Estimated by a model fitted to DFT

ML-HSE run on corundum (Al2O3), oxygen-nickel pair (O(i)–Ni(i)) finished: binding energy of the complex (isolated defects minus complex) for (Ni(i)–O(i))^-2 formed from Ni(i)^0 + O(i)^-2 = 0.71 eV